Surrogate-model predictions for real and hypothetical materials:

We ran ML-RPBE on Hf3SiN(1 3 0) surface in Cmcm, orthorhombic and found that its E_ads(H) from RPBE is -1.27 eV.

When a (0001)-oriented surface of MgNi3Zn2 intermetallic in P63/mmc, hexagonal is calculated with ML-RPBE, the E_ads(O) from RPBE is -0.40 eV.

When a (11-20)-oriented surface of HfMo3Mn8 intermetallic in P3m1, trigonal is calculated with ML-RPBE, the ΔE_OH* (RPBE) is -1.46 eV.

When a (0 0 1)-oriented surface of iridium molybdenum oxide Ir2Mo3O12 in Cmm2, orthorhombic is calculated with ML-RPBE, the E_ads(O) from RPBE is 1.12 eV.

When a (0 0 1)-oriented surface of scandium oxide Sc3O5 in P1, triclinic is calculated with an ML model of the study of adsorption in HSE06 (starting from r2SCAN's structures), the NH3 adsorption energy (HSE06) is -1.24 eV.

We ran ML-DFT (r2SCAN) on a (0 0 1)-oriented surface of neptunium rhodium silicide NpRh2Si2 in I4/mmm, tetragonal and found that its ΔE_CO* (r2SCAN) is -1.54 eV.

We ran ML-RPBE on a (2 0 -1)-oriented surface of FePt5 intermetallic in C2/m, monoclinic and found that its E_ads(H) from RPBE is -0.34 eV.

We ran ML-RPBE on the (10-10) surface of BaSn2O3 in P31m and found that its E_ads(N) from RPBE is 1.76 eV.

When a (2 1 0)-oriented surface of BaLaPd2 intermetallic in Pbcm, orthorhombic is calculated with an ML model of the study of adsorption in HSE06+D4 (starting from r2SCAN+rVV10's structures), the adsorption energy of hydrogen from HSE06 with the D4 dispersion correction is -0.60 eV.

When a (1 1 2)-oriented surface of potassium lutetium manganese sulfide KLuMnS3 in Cmcm, orthorhombic is calculated with ML-DFT (r2SCAN), the ΔE_CO* (r2SCAN) is -0.60 eV.

When the (001) surface of ReFeNi2 in Pmma is calculated with an ML model of the study of adsorption in HSE06 (starting from r2SCAN+rVV10's structures), the CO adsorption energy (HSE06) is -1.80 eV.

When the (100) surface of YPd2Zn2 in P4/nmm is calculated with ML-DFT (r2SCAN), the E_ads(O) from r2SCAN is -1.70 eV.